Estimates, from a fitted model

For each compound: ML-estimated electron effective mass [m₀]; ML-estimated Young's modulus [gigapascals]; ML-estimated energy gap [electron-volts]
Sn5CuP8 | 0.288 86 0.71
NaKGe2O5 (No. 14) | 0.455 63 4.7
AgKTe | 0.134 35.8 1.5
Ca3EuSb2S4Cl7 | 3.93 36.8 2.1
ZnIn2S3.95O0.05 | 0.196 61 2.7
GaAs0.16Sb0.84 | 0.0338 85 0.64
Y0.98Yb0.02O2 | 2.37 178 4.8
Na2CoS2 | 9.6 43.3 1.9
Hg0.5Cd2.5P2 | 0.066 63 0.60